formula, space group, theory, result
triclinic Sc6Nb3BiC7, "P-1, No. 2", ML-r2SCAN meta-GGA, density of electronic states at ε_F 0.37 per eV per atom
monoclinic Mg3Zn2SbN5, "P21, No. 4", ML-r2SCAN meta-GGA, hole–LO-phonon Fröhlich coupling α_h 1.5
monoclinic BaPF7(010) surface, "P21/m, No. 11", ML-r2SCAN meta-GGA, occupied surface-state energy relative to the VBM 0.28 eV
orthorhombic V2WO8, "Pmmn, No. 59", ML-r2SCAN+rVV10, Θ_D from the first moment of the phonon DOS 790 K
RaSi4O9, P321, ML-HSE06 hybrid DFT, linear birefringence 0.01
tetragonal BaGa4Al2, "I4/mcm, No. 140", ML-r2SCAN meta-GGA, maximum Drude plasma frequency 5.1 eV
tetragonal GaCuAgTe3, "I4/mmm, No. 139", ML-r2SCAN+U and PBEsol+U, stiffness matrix element C33 71 GPa
triclinic bismuth thiophosphate, "P-1, No. 2", ML-r2SCAN+rVV10 shifted to the HSE06 gap, refractive index at a wavelength of 589 nm 3.0
monoclinic TeMoO6, "P21, No. 4", ML-r2SCAN meta-GGA, theoretical density 5.4 g/cm^3
triclinic Cr8GaGe2, "P1, No. 1", ML-r2SCAN+rVV10, cell volume per atom 14 Å³/atom
monoclinic La4RhGe, "C2/c, No. 15", ML-r2SCAN meta-GGA, smallest principal value of unscreened ħω_p 1.9 eV
rhombohedral KMg4AsP2, "R-3m, No. 166", ML-r2SCAN meta-GGA, effective mass of electrons along the crystallographic c axis 0.5 m_e
YH2(111)/Ba3P2O8(0001) stack, -, ML-r2SCAN+rVV10, interface dipole Δ 2.3 eV
cubic CoHg4, "Im-3m, No. 229", ML-r2SCAN meta-GGA, total solar absorptance of an opaque surface 39 %
rhombohedral CuMoC2, "R-3m, No. 166", ML-r2SCAN meta-GGA, absorptive part of the interband relative permittivity at 0.75 eV 19
orthorhombic CaSO3Cl, "Pnma, No. 62", ML-r2SCAN meta-GGA, stiffness matrix element C66 15 GPa